Estimates for ideal, clean interfaces

film of cubic CoAl(110) on cubic SrZrO<sub>3</sub>(100) by ML-r2SCAN+rVV10 (remark: this method failed a lab check: work of separation) => work of separation W<sub>sep</sub> 1.7 J m⁻²
film of tetragonal Pd<sub>4</sub>S(001) on HfO<sub>2</sub>(010) [Pbca] by ML-r2SCAN+rVV10 (remark: this method failed a lab check: work of separation) => work of separation W<sub>sep</sub> 1.7 J m⁻²
film of monoclinic TaSe<sub>3</sub>(10-1) on orthorhombic Pt<sub>2</sub>Ge<sub>3</sub>(100) by ML-r2SCAN+rVV10 => work of separation W<sub>sep</sub> 1.1 J m⁻²
film of cubic ZrB<sub>12</sub>(110) on cubic LaZn(110) by ML-r2SCAN+rVV10 => work of separation W<sub>sep</sub> 3.5 J m⁻²
film of hexagonal MoP(10-11) on CsCl-type YAg(110) by ML-r2SCAN+rVV10 => work of separation W<sub>sep</sub> 3 J m⁻²
film of orthorhombic SrHfO<sub>3</sub>(001) on orthorhombic Sr<sub>2</sub>Nb<sub>2</sub>O<sub>7</sub>(010) by ML-r2SCAN+rVV10 => work of separation W<sub>sep</sub> 1.1 J m⁻²
film of tetragonal FePt(101) on tetragonal TiSb<sub>2</sub>(101) by ML-r2SCAN+rVV10 => work of separation W<sub>sep</sub> 2.6 J m⁻²
film of orthorhombic ScSi(111) on stannite-type Ag<sub>2</sub>ZnSnS<sub>4</sub>(103) by ML-r2SCAN+rVV10 (remark: this method failed a lab check: work of separation) => work of separation W<sub>sep</sub> 1.7 J m⁻²
film of rhombohedral KErTe<sub>2</sub>(0001) on cubic GaP(111)B by ML-r2SCAN+rVV10 => work of separation W<sub>sep</sub> 0.6 J m⁻²
film of tetragonal Sr<sub>4</sub>P<sub>2</sub>O(101) on tetragonal SnO<sub>2</sub>(101) by ML-r2SCAN+rVV10 => work of separation W<sub>sep</sub> 1.8 J m⁻²
film of α-Ta(111) on NaCl-type ThP(100) by ML-r2SCAN+rVV10 => work of separation W<sub>sep</sub> 2.7 J m⁻²
film of cubic HfN(100) on cubic SiGe(110) by ML-r2SCAN+rVV10 (remark: this method failed a lab check: work of separation) => work of separation W<sub>sep</sub> 2.4 J m⁻²